# Predictions of a model fitted to DFT for materials that may not exist (not first-principles results)

SrYAgF6 in P-31c; ML-HSE06 hybrid DFT; estimated VBM–CBM gap: 5.07 eV
Sr3Mg3HfGe5O18 in P21/m; ML-HSE06 hybrid DFT; estimated VBM–CBM gap: 5.37 eV
Sb7As9O24 in P1; ML-HSE06 hybrid DFT; estimated VBM–CBM gap: 4.07 eV
DyTm3O6 in Ia-3; ML-HSE06 hybrid DFT (remark: 4f levels left out); estimated VBM–CBM gap: 5.56 eV